# Approximate values from a learned model for materials that may not exist (not calculations)

Calculations on CsNaLiSb (R-3m) with ML-r2SCAN+rVV10 yield a shear modulus G of 10.0 GPa. Calculations on CsS (#12) with ML-r2SCAN+rVV10 yield a shear modulus G of 6.3 GPa. With ML-r2SCAN meta-GGA, we obtain for B$_{4}$PdGa$_{3}$ (#123) a shear modulus G of 54 GPa. Calculations on Ca$_{3}$Mg$_{5}$Ag (#189) with ML-r2SCAN meta-GGA yield a shear modulus G of 13.7 GPa.